At the ML model of a dielectric-dependent hybrid with spin–orbit coupling level, La0.5Y0.5Al0.5Sc0.5O3/Sr0.5Ca0.5Sn0.75Ge0.25O3 on LSAT(001) (remark: this method failed a lab check) shows a CBM of the second layer relative to the first layer of -2.61 eV.
According to an ML model of a dielectric-dependent hybrid with spin–orbit coupling, LaGaO3/K0.5Na0.5NbO3 on CaHfO3(001) (remark: this method failed a lab check) has a CBM of the second layer relative to the first layer of -2.45 eV.
According to an ML model of a dielectric-dependent hybrid with spin–orbit coupling, the interface of β-Al1.25In0.25Ga0.5O3 with β-Ga1.75Al0.25O3, coherently strained to (010)-oriented β-Al0.75In0.25GaO3 (remark: this method failed a lab check) has a CBM of the second layer relative to the first layer of -0.50 eV.
According to an ML model of a dielectric-dependent hybrid with spin–orbit coupling, the interface of BaTiO3 with NaTaO3, coherently strained to (001)-oriented PbTiO3 (remark: this method failed a lab check) has a CBM of the second layer relative to the first layer of 0.51 eV.
According to an ML model of a dielectric-dependent hybrid with spin–orbit coupling, LaGa0.25Sc0.75O3/Ba0.5Ca0.5SnO3 on LaLuO3(001) (remark: this method failed a lab check) has a CBM of the second layer relative to the first layer of -3.23 eV.
According to an ML model of a dielectric-dependent hybrid with spin–orbit coupling, the interface of LaSc0.25Al0.75O3 with Bi0.5Y0.5ScO3, coherently strained to (001)-oriented LSAT (remark: this method failed a lab check) has a CBM of the second layer relative to the first layer of -0.79 eV.
According to an ML model of a dielectric-dependent hybrid with spin–orbit coupling, PbSnO3/BaZr0.25Ti0.75O3 on KTaO3(001) (remark: this method failed a lab check) has a CBM of the second layer relative to the first layer of -0.22 eV.
At the ML model of a dielectric-dependent hybrid with spin–orbit coupling level, the interface of NaTaO3 with BaTi0.5Zr0.5O3, coherently strained to (001)-oriented SrTiO3 (remark: this method failed a lab check) shows a CBM of the second layer relative to the first layer of 0.01 eV.